intermetallic CsRb2Au3Bi2 in R-3m
functional: ML-r2SCAN+rVV10 shifted to the HSE06 gap
ideal solar cell efficiency for a 0.5 μm thick absorber with direct absorption only: 25.7 %